A fitted model's guesses (not simulated directly)

cubic Li2O (#224), H interstitial by ML-r²SCAN with HSE06 band edges (remark: further charges may be stable) -> (1+/0) level's depth below the conduction band minimum 2.81 eV
tetragonal Br2CsF4Nb (#132) by ML-r2SCAN -> volume per atom 27.6 Å³/atom
cubic Bi6La2Si (#225) by ML-r2SCAN -> Debye temperature T_D 117 K
Pt(111) deposited on C(111) (diamond type) by ML-r²SCAN+rVV10 -> interface distance d_int 1.99 Å
Cmcm La3TaO7(110) on I-42d AgAlTe2(110) by ML-r²SCAN+rVV10 with HSE06 band edges -> E_c(La3TaO7) - E_c(AgAlTe2) 0.83 eV
rhombohedral N2Sr3 (#155) by ML-r²SCAN, of the electrons alone, at long wavelengths -> refractive index 2.59
orthorhombic BiIrTe (#61) by ML-r²SCAN shifted to the HSE06 gap -> 589 nm refractive index 5.46
glassy Sn–P–In–O (17.6 at.% Sn, 9.8 at.% P, 5.2 at.% In and 67.4 at.% O) by ML-r²SCAN+rVV10 (remark: a learned potential made the glass) -> mean coordination of the cations 5.23
TaV2Pt3 (P4/mmm) by ML-r2SCAN -> resistivity–mean free path product (ρλ) 13.8 ×10⁻¹⁶ Ω m²
tetragonal CrN2 (#136) by ML-r²SCAN+U -> single-crystal elastic constant C33 625 GPa
Tm5Co4Si14 (P21/c) by ML-r2SCAN -> resistivity × MFP, worst axis 84 ×10⁻¹⁶ Ω m²
tetragonal Au2Ba5O8 (#139) by ML-r2SCAN -> polaronic binding energy of a hole 173 meV